Approximate values: calculated results with some random noise added.

Note on C in place of Sb at the interface of InAs on GaSb(001) (1.33×10¹⁴ per cm²): relative energy (substituting for Sb in atomic layer 3 of GaSb, vs. main interface site) with approximate HSE06 is 0.0 eV.
If approximate r²SCAN is used for Se_Ge or Se_Si at the Si<sub>0.5</sub>Ge<sub>0.5</sub>/Ge(001) heterointerface (at a coverage of 1.55 × 10¹⁴ atoms cm⁻²) (remark: the alloy is an ordered stand-in), the resulting energy difference ΔE for Si-site substitution in the first Si<sub>0.5</sub>Ge<sub>0.5</sub> atomic layer, measured from the main interface site is 0.16 eV.
The approximate r²SCAN result for the energy for Ge-site substitution in the second atomic layer of Ge with respect to the main interfacial site of Ge on (001)-oriented Si<sub>0.25</sub>Ge<sub>0.75</sub> with B occupying Ge or Si lattice sites at the interface (at a coverage of 1.59 × 10¹⁴ atoms cm⁻²) (remark: the alloy is an ordered stand-in) is about -0.01 eV.
The approximate r²SCAN energy at the Ge site in the second atomic layer of Si<sub>0.5</sub>Ge<sub>0.5</sub> relative to the main interface site for Bi_Ge or Bi_Si at the Si<sub>0.5</sub>Ge<sub>0.5</sub>/Si(110) interface (at a coverage of 1.19 × 10¹⁴ atoms cm⁻²) (remark: the alloy is an ordered stand-in) is 0.0 eV.
With the approximate HSE06 functional, the energy at the Si site in the second atomic layer of Si<sub>0.75</sub>Ge<sub>0.25</sub> relative to the main interface site for aluminum occupying germanium or silicon sites at the interface of silicon grown on (001)-oriented Si<sub>0.75</sub>Ge<sub>0.25</sub> (at a coverage of 1.66 × 10¹⁴ atoms cm⁻²) (remark: the alloy is an ordered stand-in) works out to about 0.04 eV.
We consider O_i at the Ge/Si(001) heterointerface (at a coverage of 1.69 × 10¹⁴ atoms cm⁻²) (remark: a nearly equal site gives another shift), for which the approximate r²SCAN interfacial interstitial energy relative to the main interface site is about -0.05 eV.
Approximate r²SCAN predicts the interfacial interstitial energy relative to the main interface site for interstitial Cl at the Ge/Si<sub>0.25</sub>Ge<sub>0.75</sub>(001) interface (at a coverage of 1.59 × 10¹⁴ atoms cm⁻²) (remark: another sort of site lies lower; the alloy is an ordered stand-in) to be 0.03 eV.
For Sn substituting for Ge or Si at the Ge/Si(111) heterointerface (at a coverage of 1.95 × 10¹⁴ atoms cm⁻²), the total energy with the impurity replacing Si in the first atomic layer of Si minus that with it at the main interface site expected from approximate HSE06 is about -0.05 eV.
With exchange and correlation described by approximate HSE06, the energy difference ΔE for As-site substitution in the first Al<sub>0.25</sub>Ga<sub>0.75</sub>As atomic layer, measured from the main interface site for sulfur substituted for arsenic at the interface of Al<sub>0.25</sub>Ga<sub>0.75</sub>As grown on GaAs(001) (at a coverage of 1.56 × 10¹⁴ atoms cm⁻²) is about 0.0 eV.
Within the approximate HSE06 approximation, the substitutional impurity energy in the bulk of the silicon, referenced to the principal interfacial site for C_Ge or C_Si at the Si<sub>0.5</sub>Ge<sub>0.5</sub>/Si(110) interface (at a coverage of 1.19 × 10¹⁴ atoms cm⁻²) (remark: the alloy is an ordered stand-in) takes the value 0.12 eV.
